Machine-learning estimates for possibly hypothetical materials (not simulated directly)

Ni(001)/andalusite-structured Al2SiO5(001)
functional: ML-r²SCAN+rVV10 with HSE06 band edges
electron injection barrier: 3.58 eV

Ce(001) on NaCl(110) (rock salt structure)
functional: ML-r²SCAN+rVV10 with HSE06 band edges
electron injection barrier: 1.26 eV

Pt3Sn(111) on ZrO2(001) (tetragonal zirconia structure)
functional: ML-r²SCAN+rVV10 with HSE06 band edges
electron injection barrier: 1.57 eV

Sc(0001)/calcite-structured MgCO3(10−14)
functional: ML-r²SCAN+rVV10 with HSE06 band edges
electron injection barrier: 1.76 eV

Rh(111)/ZrO2(111) (baddeleyite type)
functional: ML-r²SCAN+rVV10 with HSE06 band edges
electron injection barrier: 1.85 eV

Ga(010)/TiO2-ended cubic perovskite-structured SrTiO3(001)
functional: ML-r²SCAN+rVV10 with HSE06 band edges
electron injection barrier: 0.23 eV

Co(0001)/Zr-ended orthorhombic perovskite-structured SrZrO3(101)
functional: ML-r²SCAN+rVV10 with HSE06 band edges
electron injection barrier: 2.15 eV

Ag(001)/scheelite-structured PbWO4(001)
functional: ML-r²SCAN+rVV10 with HSE06 band edges
electron injection barrier: 1.09 eV

Ca(111)/SiC(11−20) (4H type)
functional: ML-r²SCAN+rVV10 with HSE06 band edges
electron injection barrier: 1.69 eV

TiN(001)/antifluorite-structured Na2O(111)
functional: ML-r²SCAN+rVV10 with HSE06 band edges
electron injection barrier: 1.09 eV

K(110)/SiO2(0001) (quartz type)
functional: ML-r²SCAN+rVV10 with HSE06 band edges
electron injection barrier: 0.63 eV

Au(001)/rutile-structured SnO2(100)
functional: ML-r²SCAN+rVV10 with HSE06 band edges
electron injection barrier: -0.38 eV

Ti(0001)/rutile-structured SnO2(110)
functional: ML-r²SCAN+rVV10 with HSE06 band edges
electron injection barrier: -0.41 eV

Ru(0001)/wurtzite-structured BeO(11−20)
functional: ML-r²SCAN+rVV10 with HSE06 band edges
electron injection barrier: 5.32 eV

Co(0001)/Sr-ended orthorhombic perovskite-structured SrHfO3(010)
functional: ML-r²SCAN+rVV10 with HSE06 band edges
electron injection barrier: 2.30 eV

Pd(001)/zircon-structured YVO4(110)
functional: ML-r²SCAN+rVV10 with HSE06 band edges
electron injection barrier: 0.73 eV